Surrogate-model predictions

Formula & System & Method & Remark & Energy of the +2/+1 transition above the valence band top [eV] \\
\hline
m-HfO2 & one F atom in place of a host O atom and Re on the Hf sublattice side by side & surrogate HSE06 & shallow levels aren't counted & 3.37 \\